Properties predicted by machine learning for possibly hypothetical materials:

Calculations on Cu3Au(111) on LiGaO2(010) (β-NaFeO2 structure) with ML-r²SCAN+rVV10 with HSE06 band edges yield an electron injection barrier of 1.88 eV. Calculations on Pt3Sn(111)/polar orthorhombic hafnia-structured ZrO2(210) with ML-r²SCAN+rVV10 with HSE06 band edges yield an electron injection barrier of 2.63 eV. With ML-r²SCAN+rVV10 with HSE06 band edges, we obtain for Pb(111) on MgWO4(−111) (wolframite structure) an electron injection barrier of 0.44 eV. With ML-r²SCAN+rVV10 with HSE06 band edges, we obtain for Sb(0001)/anatase-structured TiO2(001) an electron injection barrier of 0.25 eV. With ML-r²SCAN+rVV10 with HSE06 band edges, we obtain for Ir(111)/β-silicon nitride-structured Si3N4(0001) an electron injection barrier of 4.25 eV. Calculations on Pd(001)/LaPO4(001) with ML-r²SCAN+rVV10 with HSE06 band edges yield an electron injection barrier of 3.88 eV. With ML-r²SCAN+rVV10 with HSE06 band edges, we obtain for Ni(111)/SnO2(101) an electron injection barrier of 0.05 eV. Calculations on Na(110)/MgF2(110) with ML-r²SCAN+rVV10 with HSE06 band edges yield an electron injection barrier of 1.47 eV. Calculations on Cd(0001)/Y2Si2O7(110) with ML-r²SCAN+rVV10 with HSE06 band edges yield an electron injection barrier of 2.41 eV. Calculations on Au(001)/LaAlO3(11−20) with ML-r²SCAN+rVV10 with HSE06 band edges yield an electron injection barrier of 2.04 eV. With ML-r²SCAN+rVV10 with HSE06 band edges, we obtain for Zn(0001) on K-ended KMgF3(001) (cubic perovskite structure) an electron injection barrier of 4.86 eV. With ML-r²SCAN+rVV10 with HSE06 band edges, we obtain for CuZn(110)/KBr(001) an electron injection barrier of 2.96 eV. Calculations on Ga(010) on HfO2(001) (tetragonal zirconia structure) with ML-r²SCAN+rVV10 with HSE06 band edges yield an electron injection barrier of 1.64 eV. With ML-r²SCAN+rVV10 with HSE06 band edges, we obtain for Ni(001) on SrF2(111) (fluorite structure) an electron injection barrier of 3.34 eV. With ML-r²SCAN+rVV10 with HSE06 band edges, we obtain for Sb(0001) on Ti-ended CaTiO3(010) (orthorhombic perovskite structure) an electron injection barrier of 1.04 eV. Calculations on W(110)/ZnGa2O4(001) with ML-r²SCAN+rVV10 with HSE06 band edges yield an electron injection barrier of 0.63 eV. With ML-r²SCAN+rVV10 with HSE06 band edges, we obtain for CoAl(110)/MgWO4(−111) an electron injection barrier of 0.79 eV. Calculations on Ag(001)/Ti-terminated CaTiO3(010) with ML-r²SCAN+rVV10 with HSE06 band edges yield an electron injection barrier of 0.34 eV. Calculations on Ni(001) on Li3PO4(110) (lithiophosphate structure) with ML-r²SCAN+rVV10 with HSE06 band edges yield an electron injection barrier of 4.45 eV. With ML-r²SCAN+rVV10 with HSE06 band edges, we obtain for CoAl(110) on YF3(111) (β-YF3 structure) an electron injection barrier of 3.85 eV. Calculations on Cu3Au(111)/NaCl(110) with ML-r²SCAN+rVV10 with HSE06 band edges yield an electron injection barrier of 2.94 eV. Calculations on Ag(001)/quartz-structured GeO2(0001) with ML-r²SCAN+rVV10 with HSE06 band edges yield an electron injection barrier of 0.22 eV. Calculations on Al(111)/Nb2O5(100) with ML-r²SCAN+rVV10 with HSE06 band edges yield an electron injection barrier of 0.34 eV. With ML-r²SCAN+rVV10 with HSE06 band edges, we obtain for Rh(001) on MgF2(110) (rutile structure) an electron injection barrier of 3.33 eV.